# Estimates from a network trained on simulations for materials that may not exist (not calculations)

[ML-r²SCAN] Mg₃Al₂Se₆(101̄4) slab (No. 146), from the bulk band edges: E_vac − E_VBM = 6.32 eV
[an ML model of the study of adsorption in HSE06 (starting from r²SCAN's structures)] Nb₈AlIn₇Ir₈(010) slab (No. 65): HCOO adsorption energy (HSE06) = -1.68 eV
[ML-r²SCAN+rVV10 with HSE06 band edges] La (111) on top of LaOCl (001): n-type barrier height = 0.79 eV
[ML-r²SCAN+rVV10] TaB₂ (0001) on AgIn₅Se₈ (001) (remark: this method failed a lab check): work per unit area to separate the interface into two free surfaces = 2.51 J/m²
[ML-r²SCAN] non-crystalline La₅₆Mg₄₄ (remark: a learned potential made the glass; the modulus is about 15% above a fully relaxed glass's): modulus of elasticity = 31.2 GPa
[ML-r²SCAN] CaPd4P3 (Pnma): compression modulus = 129 GPa
[ML-r²SCAN] Ta₃B₂ (No. 127): Drude plasma frequency calculated with r2SCAN = 4.75 eV
[ML-r²SCAN, from the Fermi surface] Zr₄Ti₂Cd₃SnRh₆ (No. 3): average plasma frequency ωp = 2.21 eV
[ML-r²SCAN] NiGa₅ (No. 140), Ga_Ni–Ni_Ga double antisite, charge: 0: energy required to interchange two atoms on nearby lattice sites = 1.47 eV
[ML-r²SCAN] Cs₃NaGe₄O₆ (No. 146): compression modulus = 25.6 GPa
[ML-HSE06 + spin-orbit coupling] interface of Mg₀.₂₅Zn₀.₇₅Se with Si₀.₁₂₅Ge₀.₈₄₃₇₅Sn₀.₀₃₁₂₅ on Ge(110) (remark: this method failed a lab check): VBO (Zn₀.₇₅Mg₀.₂₅Se − Si₀.₁₂₅Ge₀.₈₄₃₇₅Sn₀.₀₃₁₂₅) = -1.75 eV
[ML-r²SCAN] S in Ir at 800 K: grain boundary segregation free energy = -1.82 eV